Y13Cd3Sn3N21(010) (space group P2/m) / ML-r2SCAN+rVV10 / ionization energy: 3.73 eV
BeAl2Ge2As4 (space group P21/c) / ML-r2SCAN+rVV10 / electron effective mass: 0.35 electron masses
rhombohedral Ga2O3(0001) on top of tetragonal K2HgO2(001) / ML-r2SCAN+rVV10 with HSE06 band edges / valence offset (film less substrate): -0.22 eV
Ga4Bi3Sb (space group I-42m) / ML-DFT (r2SCAN) / formation energy: -0.06 eV per atom
Cu2BN2H (space group Pnma), B vacancy / ML-hybrid DFT (HSE06) (remark: further charges may be stable) / transition level above valence band (+1/0): 0.89 eV
C12H8MnN2O4 (space group C2/c) / ML-r2SCAN+rVV10, without spin-orbit coupling, averaged at 300 K, over all directions / mean hole mass: 21.0 mₑ
PdBi2/6H-SiC(000-1) metal-semiconductor junction / ML-DFT (r2SCAN) / interface energy: 1.37 J/m²
HfNiSi(101) (space group Pnma) / ML-DFT (r2SCAN) / adsorption energy of H2O by r2SCAN: -1.19 eV
Sc3Mg2Sb3O14 (space group R-3m) / ML-hybrid DFT (HSE06) / electronic permittivity: 3.78
Co in Pd at 850 K / ML-DFT (r2SCAN) / free energy of segregation to grain boundaries: -0.17 eV
ZnInGaAs4(10-14) (space group R32), from the bulk band edges / ML-hybrid DFT (HSE06) / ionization energy: 5.09 eV
YIn3(001) (space group Pmmn) / an ML model of the study of adsorption in HSE06 (starting from r2SCAN's structures) / adsorption energy of S by HSE06: -1.67 eV
ordered Y3Zr2.5Ti4.5Fe10 (space group P4/mmm), neutral Ti vacancy, Ti-rich / ML-DFT (r2SCAN) / formation energy: 2.02 eV
Nd2Mo3O12 (space group C2/c) / ML-DFT (r2SCAN) / shear modulus: 30.9 GPa
Ti3VMo(10-11) (space group R3m) / ML-DFT (r2SCAN) / work function: 3.59 eV
EuSi (space group Cmcm), neutral Si vacancy, Si-rich / ML-DFT (r2SCAN) / formation energy: 2.05 eV
Pb3Ni in contact with a-SiO2 / ML-DFT (r2SCAN) (remark: a learned potential made the glass) / unrelaxed work of separation: 0.04 J/m²
FeSiSe glass (atomic ratio Fe:Si:Se = 12:30:58) / ML-r2SCAN with HSE06's shift (remark: a learned potential made the glass; this method failed a lab check) / estimated Tauc gap: 2.20 eV
C2/c Y2GeO5(20-1) on R-3m RbLaO2(0001) / ML-r2SCAN+rVV10 with HSE06 band edges / valence offset (film less substrate): -4.56 eV
anti-K2NiF4-type Ca4Bi2O, P interstitial / an ML model of the study of a defect (r2SCAN+rVV10, against HSE06's band edges) (remark: further charges may be stable) / defect's formation energy in mid-gap, under the growth that favours it: 1.71 eV
Al3SbSe3(11-20) (space group R3m) / ML-DFT (r2SCAN) / surface energy: 0.49 J/m²
Mn (space group P4132), dilute Ag solute / ML-DFT (r2SCAN) / heat of solution from its element: 0.52 eV
Sr4TiO6 (space group R-3c) / ML-DFT (r2SCAN) / mean lattice thermal conductivity with one isotope of each element at 300 K by the Boltzmann equation in r2SCAN: 3.09 W/(m K)
KAu4S3 (space group P4/mmm) / ML-DFT (r2SCAN) / formation energy: -0.31 eV per atom
Sc(0001) in contact with Li2SiO3(100) (lithium metasilicate structure) / ML-r2SCAN+rVV10 (remark: this method failed a lab check) / work of separation: 0.92 J/m²
In0.5Al0.125Ga0.375As/AlAs0.0625P0.9375 on GaAs(001) / ML-HSE06 + spin-orbit coupling (remark: this method failed a lab check) / hole barrier from the first layer into the second: 0.97 eV
spinel HgAl2Se4, at 300 K / ML-DFT (r2SCAN) / isotopically pure lattice thermal conductivity: 2.13 W/(m K)
interface of β-AlGa0.5In0.5O3 with β-Al0.5In0.25Ga1.25O3, strained to β-Ga2O3 (001) / an ML model of a dielectric-dependent hybrid + spin-orbit coupling (remark: this method failed a lab check) / electron barrier from the first layer into the second: 0.07 eV
Rh3Ti2(-121) (space group P-1) / ML-DFT (r2SCAN) / surface energy: 2.09 J/m²
TiAl(101) in contact with KTaO3(110) (cubic perovskite structure) / ML-r2SCAN+rVV10 with HSE06 band edges / electron barrier: -0.46 eV
P-1 HfZrO4(001) [baddeleyite (001)] on I-42d CuInS2(110), fit 2 / ML-r2SCAN+rVV10 with HSE06 band edges / valence offset (film less substrate): -2.53 eV
ErTi3Al9Ga6 (space group Imm2) / ML-DFT (r2SCAN) (remark: without LO-TO splitting) / highest zone-center phonon: 381 cm⁻¹